Surrogate-model predictions

* magnesium monoxide, Ti_Mg–Zr_Mg pair: ML-HSE06 (remark: shallow levels aren't counted) ε(2+/+) − Ev 4.6 eV
* diamond cubic Si (space group Fd-3m), Au on Si's site next to Ni on Si's site: ML-predicted HSE06 (remark: shallow levels aren't counted) ε(-/2-) − Ev 1.05 eV
* cubic red copper oxide (space group Pn-3m, No. 224), Sc_Cu–Mn_i pair: ML-predicted HSE06 (remark: shallow levels aren't counted) ε(3+/2+) − Ev 0.27 eV
* 3C-SiC (space group F-43m), Be on Si's site next to N on C's site: ML-estimated HSE06 (remark: shallow levels aren't counted) ε(0/-) − Ev 0.6 eV
* hexagonal La2O3 (space group P-3m1), Al on La's site next to O on La's site: ML-estimated HSE06 (remark: shallow levels aren't counted) ε(2+/+) − Ev 0.94 eV
* rutile tin(IV) oxide (space group P4_2/mnm, No. 136), C_O–Ga_Sn pair: surrogate HSE06 (remark: shallow levels aren't counted) ε(3+/+) − Ev 2.05 eV
* gallium mononitride, v_N–Na_i pair: surrogate HSE06 (remark: shallow levels aren't counted) ε(2+/+) − Ev 2.4 eV
* tetragonal SrTiO3 (space group I4/mcm), Y on Ti's site next to Zn on Sr's site: ML-estimated HSE06 (remark: shallow levels aren't counted) ε(0/-) − Ev 0.46 eV
* alpha-aluminum(III) oxide (space group R-3c, No. 167), K_Al–O_i pair: ML-HSE06 (remark: shallow levels aren't counted) ε(-/2-) − Ev 2.57 eV
* monoclinic hafnium(IV) oxide (space group P2_1/c, No. 14), v_Hf–O_i pair: ML-predicted HSE06 (remark: shallow levels aren't counted) ε(+/0) − Ev 1.06 eV
* monoclinic hafnium zirconate (space group Pc, No. 7), W_Hf–v_O pair, chemically ordered alloy: ML-estimated HSE06 (remark: shallow levels aren't counted) ε(2+/+) − Ev 3.49 eV
* tetragonal hafnium(IV) silicate (space group I4_1/amd, No. 141), Si_Hf–Be_i pair: estimated HSE06 (remark: shallow levels aren't counted) ε(2+/+) − Ev 3.76 eV
* rutile TiO2 (space group P42/mnm), interstitial Fe next to interstitial H: ML-estimated HSE06 (remark: shallow levels aren't counted) ε(3+/2+) − Ev 1.98 eV
* wurtzite ZnO (space group P63mc), Nb on Zn's site next to a vacancy of O: surrogate HSE06 (remark: shallow levels aren't counted) ε(2+/+) − Ev 1.92 eV
* gallium monoarsenide, Sc_Ga–Be_i pair: ML-predicted HSE06 (remark: shallow levels aren't counted) ε(2+/0) − Ev 1.02 eV
* zinc blende SiGe (space group F-43m, No. 216), Ba_Si–Li_i pair, chemically ordered alloy: ML-predicted HSE06 (remark: shallow levels aren't counted) ε(0/-) − Ev 0.54 eV
* aluminium nitride, Hf_Al–Cr_i pair: ML-estimated HSE06 (remark: shallow levels aren't counted) ε(4+/3+) − Ev 0.04 eV
* cubic boron nitride, Mg_B–Fe_i pair: ML-predicted HSE06 (remark: shallow levels aren't counted) ε(0/-) − Ev 4.93 eV
* alpha-beryllium monoxide, Ca_Be–Cd_Be pair: estimated HSE06 (remark: shallow levels aren't counted) ε(+/0) − Ev 1.47 eV
* indium monophosphide, C_P–Re_In pair: ML-estimated HSE06 (remark: shallow levels aren't counted) ε(+/0) − Ev 0.97 eV
* m-zirconium(IV) oxide, Ge_Zr–P_O pair: ML-predicted HSE06 (remark: shallow levels aren't counted) ε(5+/3+) − Ev 2.02 eV
* cubic carbon (space group Fd-3m, No. 227), N_C–Cu_i pair: ML-HSE06 (remark: shallow levels aren't counted) ε(+/0) − Ev 1.8 eV
* zinc-blende GaP (space group F-43m), In on Ga's site next to Nb on Ga's site: ML-predicted HSE06 (remark: shallow levels aren't counted) ε(0/-) − Ev 2.12 eV
* sinoite (disilicon dinitride oxide), Ga_Si–Mg_Si pair: ML-estimated HSE06 (remark: shallow levels aren't counted) ε(+/0) − Ev 0.37 eV
* cubic yttrium sesquioxide, Cu_Y–N_O pair: surrogate HSE06 (remark: shallow levels aren't counted) ε(-/2-) − Ev 3.03 eV
* 2H-WS2 (space group P63/mmc), interstitial Cr next to interstitial H: surrogate HSE06 (remark: shallow levels aren't counted) ε(+/0) − Ev 1.26 eV
* rhombohedral lanthanum aluminium oxide (space group R-3c, No. 167), Se_O–N_i pair: ML-estimated HSE06 (remark: shallow levels aren't counted) ε(2+/+) − Ev 1.61 eV
* rutile germanium(IV) oxide (space group P4_2/mnm, No. 136), C_O–Ta_Ge pair: surrogate HSE06 (remark: shallow levels aren't counted) ε(0/-) − Ev 2.5 eV
* bixbyite diindium trioxide (space group Ia-3, No. 206), As_O–Cr_i pair: surrogate HSE06 (remark: shallow levels aren't counted) ε(+/0) − Ev 2.53 eV
* quartz (silicon(IV) oxide) (space group P3_221, No. 154), Li_Si–Li_i pair: ML-estimated HSE06 (remark: shallow levels aren't counted) ε(-/2-) − Ev 3.83 eV